- Fe3 Rh9 Sn1 Ta1 V12 (R3m): ML-DFT (r2SCAN) formation energy -0.31 eV per atom
- AuNb–a-HfO2 interface, with 7 O/nm² at the interface: ML-DFT (r2SCAN) (remark: a learned potential made the glass; this method failed a lab check) effective work function 4.79 eV
- amorphous Si93B7 oxynitride with 10% N: ML-r2SCAN+rVV10 (remark: a learned potential made the glass) formation energy -2.71 eV/atom
- Be1 Li2 O4 Ti1 (Pmmn): ML-DFT (r2SCAN) predicted band gap 4.04 eV
- Ag2 Ni1 O12 Ti6 (Fd-3m): ML-DFT (r2SCAN) bulk modulus 176 GPa
- Ge (P63/mmc), Sb on Ge's site: ML-hybrid DFT (HSE06) (remark: further charges may be stable) transition level above valence band (0/-1) 0.64 eV
- Dy1 Na1 O12 Si2 Te2 (P312): ML-r2SCAN+rVV10 shear modulus 61 GPa
- Cd1 N2 Ti3 (P63/mmc), (10-10) slab: an ML model of the study of adsorption in HSE06 (starting from r2SCAN+rVV10's structures) adsorption energy of CH3 by HSE06 -0.05 eV
- O6 Sb1 Sr1 U1 (P312): ML-DFT (r2SCAN) (remark: without LO-TO splitting) highest zone-center phonon frequency 673 cm⁻¹
- Ba0.5Sr0.5ZrO3/Ca0.5Pb0.5SnO3 interface, coherently strained to (001)-oriented SrZr0.25Sn0.75O3: an ML model of a dielectric-dependent hybrid+SOC (remark: this method failed a lab check) electron barrier from the first layer into the second -1.17 eV
- amorphous Al83Zr10Si7 oxide: ML-r2SCAN+rVV10 (remark: a learned potential made the glass) density 3.41 g/cm³
- scandium(III) sulfide (Pnma): ML-DFT (r2SCAN) hole mass 0.69 m_e
- shortite Na2Ca2(CO3)3: ML-r2SCAN+rVV10 predicted band gap 5.26 eV
- Cu1 H6 Mn1 Rb2 (P1): ML-DFT (r2SCAN) mean electron effective mass 1.42 electron masses
- YAl0.5In0.5O3/KTa0.25Sb0.75O3 interface, coherently strained to (001)-oriented KTaO3: an ML model of a dielectric-dependent hybrid+SOC (remark: this method failed a lab check) electron barrier from the first layer into the second -3.41 eV
- Bi1 Rh6 Zr1 (Fm-3m), (111) slab: ML-DFT (r2SCAN) surface energy 1.72 J/m²
- In(101) on PtSi(111) (MnP structure): ML-r2SCAN+rVV10 (remark: this method failed a lab check) work of separation 1.73 J/m²
- a-SiB0.203C0.108N0.041 (ρ = 2.080 g/cm³): ML-DFT (r2SCAN) (remark: a learned potential made the glass) static dielectric constant 17.6
- Ag1 Mg2 (Fd-3m): ML-DFT (r2SCAN) predicted band gap 0.00 eV
- F6 Mg1 Pb1 Zn1 (P-31m): ML-DFT (r2SCAN) electronic permittivity 2.52
- Ba3 Cr6 Fe1 O24 (R3): ML-r2SCAN+U bulk modulus 31.2 GPa
- FeCo (C2/m), (40-1) surface: ML-DFT (r2SCAN) surface energy 2.70 J/m²
- manganese (I-43m), isolated Ru impurity: ML-DFT (r2SCAN) heat of solution from its element -0.70 eV
- In0.1875Al0.0625Ga0.75As/In0.25Al0.75As0.5P0.5 interface, coherently strained to (001)-oriented GaAs: ML-HSE06+SOC (remark: this method failed a lab check) electron barrier from the first layer into the second 0.23 eV